Calculated results with some random noise added

Calculations on the iron interstitial adjacent to a gallium substitutional in elemental silicon with approximate DFT-HSE06 yield an association energy for neutral pair from neutral constituents (positive = bound) of 1.07 eV.
Calculations on the lithium interstitial adjacent to a titanium atom occupying a hafnium lattice site in monoclinic hafnium dioxide with approximate DFT-HSE06 yield an association energy for neutral pair from neutral constituents (positive = bound) of 2.61 eV.